Machine-learning estimates, not calculations

We ran estimated r2SCAN+rVV10 on PtTe$_2$(0001) [P-3m1] on a HfW$_2$(111) [Fd-3m] substrate and found that its W$_{sep}$ is 2.6 J m⁻².
We ran estimated r2SCAN+rVV10 on PdCoO$_2$(0001) [R-3m] on an Au(111) [Fm-3m] substrate and found that its W$_{sep}$ is 3.6 J m⁻².
We ran estimated r2SCAN+rVV10 on Fm-3m NdTe(100) on Fm-3m NiSi2(111) and found that its W$_{sep}$ is 1.6 J m⁻².
When Fm-3m TiC(100) on Pnnm NiSb2(010) is calculated with estimated r2SCAN+rVV10, the W$_{sep}$ is 1 J m⁻².
When Ir(111) on TiO2-ended SrTiO3(001) (cubic perovskite structure) is calculated with estimated r2SCAN+rVV10 (remark: this method failed a lab check: a work of adhesion's change between two substrates), the W$_{sep}$ is 1.5 J m⁻².
We ran estimated r2SCAN+rVV10 on BaWO$_4$(101) [I4$_1$/a] on a KrF$_2$(101) [I4/mmm] substrate and found that its W$_{sep}$ is 0.3 J m⁻².
We ran estimated r2SCAN+rVV10 on Ti$_2$InN(10-10) [P6$_3$/mmc] on a NiS(10-11) [R3m] substrate and found that its W$_{sep}$ is 1.8 J m⁻².
When ZrSiSe(001) [P4/nmm] on a LaMg(110) [Pm-3m] substrate is calculated with estimated r2SCAN+rVV10, the W$_{sep}$ is 1.4 J m⁻².
We ran estimated r2SCAN+rVV10 on Pm-3m BaMoO3(111) on Fd-3m C(111) (remark: this method failed a lab check: work of separation) and found that its W$_{sep}$ is 3.7 J m⁻².
When CoGa(110) [Pm-3m] on a Ti$_3$InN(100) [Pm-3m] substrate is calculated with estimated r2SCAN+rVV10, the W$_{sep}$ is 3.4 J m⁻².
We ran estimated r2SCAN+rVV10 on P63/mmc V2AlC(10-10) on I41/amd ScPO4(100) (remark: this method failed a lab check: work of separation) and found that its W$_{sep}$ is 0.6 J m⁻².
When Fm-3m Pd(100) on Fd-3m MgAl2O4(111) is calculated with estimated r2SCAN+rVV10 (remark: this method failed a lab check: work of separation), the W$_{sep}$ is 2 J m⁻².
We ran estimated r2SCAN+rVV10 on ScB$_{12}$(110) [Fm-3m] on a Nb$_3$Sn(110) [Pm-3n] substrate and found that its W$_{sep}$ is 5.9 J m⁻².
We ran estimated r2SCAN+rVV10 on LaZn$_5$(10-10) [P6/mmm] on a Ni$_2$Si(101) [Pnma] substrate and found that its W$_{sep}$ is 3.1 J m⁻².
We ran estimated r2SCAN+rVV10 on the Pt$_3$Sn(111)/Ti-terminated PbTiO$_3$(100) interface (remark: this method failed a lab check: a work of adhesion's change between two substrates) and found that its W$_{sep}$ is 1.1 J m⁻².
We ran estimated r2SCAN+rVV10 on I4/mcm Fe2B(101) on I4/mcm Zr2Si(101) and found that its W$_{sep}$ is 3.6 J m⁻².